Cu6Sc5Sr in Immm, no. 71 by ML-r2SCAN => 33 component of the elastic stiffness tensor in Voigt notation 121 GPa
Y6RhBi2 in P-62m by ML-r2SCAN => 33 component of the elastic stiffness tensor in Voigt notation 90 GPa
InRh4Zn3 in P4/mmm, no. 123 by ML-r2SCAN => 33 component of the elastic stiffness tensor in Voigt notation 264 GPa
Al2Au3In in P4/mmm, no. 123 by ML-r2SCAN => 33 component of the elastic stiffness tensor in Voigt notation 136 GPa
Sr2Zr5MnSn3Pt4 in P-4m2 by ML-r2SCAN => 33 component of the elastic stiffness tensor in Voigt notation 148 GPa
AuBa2CoN in P4/mmm, no. 123 by ML-r2SCAN => 33 component of the elastic stiffness tensor in Voigt notation 202 GPa
Cr3Mn2Nb4V3 in P63/mmc, no. 194 by ML-r2SCAN => 33 component of the elastic stiffness tensor in Voigt notation 282 GPa
Cr5Fe2Lu3O5Te10 in R-3m, no. 166 by ML-r2SCAN => 33 component of the elastic stiffness tensor in Voigt notation 75 GPa